Surrogate-model predictions

- 3C-SiC, interstitial Ta atoms carrying total charge +2: estimated r2SCAN migration barrier 1.82 eV
- ZrO2 (P21/c), Ta migration by the interstitial mechanism, monoclinic, charge 0: ML-estimated HSE06 migration energy 2.59 eV
- Si3N4, Pt atom at an interstitial site carrying total charge +2, β-phase: estimated r2SCAN energy barrier for diffusion (excluding formation) 0.67 eV
- BAs (F-43m), interstitial carbon diffusion, zinc-blende, charge +2: ML-r2SCAN long-range migration barrier 1.2 eV